compound & theory & remark & electron barrier from the first layer into the second [eV] \\
\hline
In0.4375Ga0.5625As0.25Sb0.75/CdS interface, coherently strained to (110)-oriented AlSb & ML-HSE06+SOC & this method failed a lab check & -0.30 \\
Si0.65625Ge0.28125Sn0.0625/GaAs1−xPx (x = 0.125) interface, coherently strained to (110)-oriented GaAs & ML-HSE06+SOC & this method failed a lab check & 0.23 \\